{"formula": "monolayer MoSSe (Se side down) on Ti3C2Cl2", "xc": "ML-r2SCAN+rVV10 with HSE06 band edges", "remark": "this method failed a lab check", "n-type Schottky barrier [eV]": 1.00}
{"formula": "TiTe2 contact to single-layer BiOBr", "xc": "ML-r2SCAN+rVV10 with HSE06 band edges", "remark": "this method failed a lab check", "n-type Schottky barrier [eV]": 0.13}